Estimated by a model fitted to DFT

Formula; Method; Remark; Interfacial work of separation [J m⁻²]
Fd-3m PrPt2(111) on Pm-3m HoTl(111); estimated r2SCAN+rVV10; -; 3.38
rhombohedral Ga2O3(01-12) with a monoclinic NbAs2(001) overlayer; estimated r2SCAN+rVV10; this method failed a lab check: work of separation; 2.09
P63/mmc Co(10-10) on Fm-3m Ag(110); estimated r2SCAN+rVV10; -; 2.93
P4/mmm MnPd(110) on I41/amd HfSiO4(101); estimated r2SCAN+rVV10; this method failed a lab check: work of separation; 1.29
Co(0001)/ThO2(110); estimated r2SCAN+rVV10; this method failed a lab check: a work of adhesion's change between two substrates; 1.09
α-BiTaO4(010) with a hexagonal TaSi2(0001) overlayer; estimated r2SCAN+rVV10; this method failed a lab check: work of separation; 1.1
Cd(0001)/PtCoO2(11−20); estimated r2SCAN+rVV10; this method has passed no lab check, and failed one on pairs that react; 1.79
D03 Fe3Al(100) with a cubic SrHg(111) overlayer; estimated r2SCAN+rVV10; -; 1.96
cubic SrTiO3(110) with a C15 YPt2(111) overlayer; estimated r2SCAN+rVV10; this method failed a lab check: work of separation; 2.07
F-43m BN(110) on Pnma Sr3SiO(100); estimated r2SCAN+rVV10; -; 1.08
Cu3Au(111)/YF3(001); estimated r2SCAN+rVV10; this method failed a lab check: a work of adhesion's change between two substrates; 0.65
cubic Ir(100) with a TaN(11-20) (P-62m) overlayer; estimated r2SCAN+rVV10; -; 2.88
triclinic Nb2Se9(010) with a cubic InP(100) overlayer; estimated r2SCAN+rVV10; -; 1.16
Im-3m W(111) on Fm-3m Al(110); estimated r2SCAN+rVV10; -; 4.67
Fm-3m VH2(111) on Pnma TiB(101); estimated r2SCAN+rVV10; -; 3.49
orthorhombic GeF2(101) with a hexagonal FeSn(10-10) overlayer; estimated r2SCAN+rVV10; this method failed a lab check: work of separation; 0.71
hexagonal CaIn2P2(0001) with a L12 Ni3Si(111) overlayer; estimated r2SCAN+rVV10; this method failed a lab check: work of separation; 2.39
C2/m Pt3Si(10-1) on Pm-3m YMg(100); estimated r2SCAN+rVV10; -; 4.26
Fd-3m Si(100) on I-42d ZnSnP2(100); estimated r2SCAN+rVV10; -; 1.55
cubic YbHg(100) with an orthorhombic Co2Si(001) overlayer; estimated r2SCAN+rVV10; -; 3.19
hexagonal BN(0001) with an antifluorite Rh2P(111) overlayer; estimated r2SCAN+rVV10; this method failed a lab check: work of separation; 0.36
trigonal BaMg2Sb2(10-11) with a chalcopyrite CuAlTe2(103) overlayer; estimated r2SCAN+rVV10; -; 0.49
Pm-3m HfRu(110) on C2/m Sr2Ru3O10(10-1); estimated r2SCAN+rVV10; -; 4.76
Pm-3m TiIr3(110) on R-3m BaNiF6(11-20); estimated r2SCAN+rVV10; this method failed a lab check: work of separation; 2.73